Machine-learning estimates for materials that may not exist

Q: What does ML-r2SCAN give for NaSn2(NO4)3 (R-3)?
A: The energy of formation is -1.02 eV/atom.

Q: What does ML-r2SCAN give for tetragonal La₄AsSe₇ (P4̄m2)?
A: The energy of formation is -1.94 eV/atom.